Properties predicted by machine learning for possibly hypothetical materials (not simulated directly).

We ran ML-r2SCAN+rVV10 with HSE06 band edges on cubic Ar(100) grown on rhombohedral Bi<sub>2</sub>Te<sub>3</sub>(0001) and found that its hole barrier from Ar into Bi<sub>2</sub>Te<sub>3</sub> is -5.6 eV.
When cubic AgBr(110) grown on cubic GeTe(110) is calculated with ML-r2SCAN+rVV10 with HSE06 band edges, the hole barrier from AgBr into GeTe is -1.4 eV.
We ran ML-r2SCAN+rVV10 with HSE06 band edges on tetragonal Ca<sub>2</sub>ZnN<sub>2</sub>(001) grown on orthorhombic MgB<sub>7</sub>(001), coincidence cell 2 and found that its hole barrier from Ca<sub>2</sub>ZnN<sub>2</sub> into MgB<sub>7</sub> is 0.2 eV.
We ran ML-r2SCAN+rVV10 with HSE06 band edges on orthorhombic Al<sub>4</sub>CO<sub>4</sub>(110) grown on tetragonal BiOCl(001) and found that its hole barrier from Al<sub>4</sub>CO<sub>4</sub> into BiOCl is 1.5 eV.
We ran ML-r2SCAN+rVV10 with HSE06 band edges on tetragonal HfO<sub>2</sub>(001) grown on orthorhombic K<sub>2</sub>PtS<sub>2</sub>(013) and found that its hole barrier from HfO<sub>2</sub> into K<sub>2</sub>PtS<sub>2</sub> is -3.5 eV.
When R-3c AlF3(11-20) on R-3m TlSbTe2(10-14) is calculated with ML-r2SCAN+rVV10 with HSE06 band edges, the hole barrier from AlF<sub>3</sub> into TlSbTe<sub>2</sub> is -7.2 eV.
When cubic AlAs(110) grown on tetragonal AlGaAs<sub>2</sub>(001) [zincblende (100)] is calculated with ML-r2SCAN+rVV10 with HSE06 band edges, the hole barrier from AlAs into AlGaAs<sub>2</sub> is -0.4 eV.
When cubic CeO<sub>2</sub>(110) grown on monoclinic ZrSe<sub>3</sub>(001), coincidence cell 2 is calculated with ML-r2SCAN+rVV10 with HSE06 band edges, the hole barrier from CeO<sub>2</sub> into ZrSe<sub>3</sub> is -0.4 eV.
When tetragonal PrOBr(001) grown on cubic ZnS(110) is calculated with ML-r2SCAN+rVV10 with HSE06 band edges (remark: 4f levels left out), the hole barrier from PrOBr into ZnS is -1.0 eV.
When wolframite InNbO<sub>4</sub>(010) grown on cubic GaP(110) is calculated with ML-r2SCAN+rVV10 with HSE06 band edges, the hole barrier from InNbO<sub>4</sub> into GaP is -2.8 eV.
We ran ML-r2SCAN+rVV10 with HSE06 band edges on Fm-3m RbF(100) on F-43m SiC(110) and found that its hole barrier from RbF into SiC is -3.8 eV.
When β-In<sub>2</sub>S<sub>3</sub>(001) grown on orthorhombic Sr<sub>2</sub>Si(001) is calculated with ML-r2SCAN+rVV10 with HSE06 band edges, the hole barrier from In<sub>2</sub>S<sub>3</sub> into Sr<sub>2</sub>Si is -1.8 eV.
We ran ML-r2SCAN+rVV10 with HSE06 band edges on rhombohedral Ba<sub>2</sub>BiSbO<sub>6</sub>(11-20) grown on zinc-blende AlSb(110) and found that its hole barrier from Ba<sub>2</sub>BiSbO<sub>6</sub> into AlSb is -1.5 eV.
When tetragonal CuGaS<sub>2</sub>(101) grown on trigonal Nd<sub>2</sub>O<sub>2</sub>Se(01-11) is calculated with ML-r2SCAN+rVV10 with HSE06 band edges (remark: 4f levels left out), the hole barrier from CuGaS<sub>2</sub> into Nd<sub>2</sub>O<sub>2</sub>Se is 0.1 eV.
When R3c BiFeO3(11-20) on Pnma YScO3(100) is calculated with ML-r2SCAN+rVV10 with HSE06 band edges, the hole barrier from BiFeO<sub>3</sub> into YScO<sub>3</sub> is 0.8 eV.
When cubic CuI(110) grown on cubic KCl(100), coincidence cell 2 is calculated with ML-r2SCAN+rVV10 with HSE06 band edges, the hole barrier from CuI into KCl is 2.6 eV.
When tetragonal AlGaAs<sub>2</sub>(100) [zincblende (110)] grown on cubic AlP(110) is calculated with ML-r2SCAN+rVV10 with HSE06 band edges, the hole barrier from AlGaAs<sub>2</sub> into AlP is 0.9 eV.
We ran ML-r2SCAN+rVV10 with HSE06 band edges on P-3m1 MgCl2(0001) on R-3m Bi2Te2Se(0001) and found that its hole barrier from MgCl<sub>2</sub> into Bi<sub>2</sub>Te<sub>2</sub>Se is -3.6 eV.
We ran ML-r2SCAN+rVV10 with HSE06 band edges on Pm-3m KMgF3(100) on R-3m RbHoSe2(10-14) (remark: 4f levels left out) and found that its hole barrier from KMgF<sub>3</sub> into RbHoSe<sub>2</sub> is -5.2 eV.
We ran ML-r2SCAN+rVV10 with HSE06 band edges on I-42d CuAlS2(110) on P42/nmc ZrO2(101), fit 2 and found that its hole barrier from CuAlS<sub>2</sub> into ZrO<sub>2</sub> is 2.9 eV.
When fergusonite PrNbO<sub>4</sub>(22-1) grown on InSe(0001) (P-6m2) is calculated with ML-r2SCAN+rVV10 with HSE06 band edges (remark: 4f levels left out), the hole barrier from PrNbO<sub>4</sub> into InSe is -2.1 eV.
When orthorhombic AlInN<sub>2</sub>(100) [wurtzite (11-20)] grown on tetragonal Na<sub>2</sub>HgO<sub>2</sub>(110) is calculated with ML-r2SCAN+rVV10 with HSE06 band edges, the hole barrier from AlInN<sub>2</sub> into Na<sub>2</sub>HgO<sub>2</sub> is 1.6 eV.
We ran ML-r2SCAN+rVV10 with HSE06 band edges on hexagonal SrTa<sub>4</sub>O<sub>11</sub>(10-12) grown on tetragonal PrOI(001) (remark: 4f levels left out) and found that its hole barrier from SrTa<sub>4</sub>O<sub>11</sub> into PrOI is -0.5 eV.
When I-42d SiO2(001) on P42/m PdS(001) is calculated with ML-r2SCAN+rVV10 with HSE06 band edges, the hole barrier from SiO<sub>2</sub> into PdS is -3.0 eV.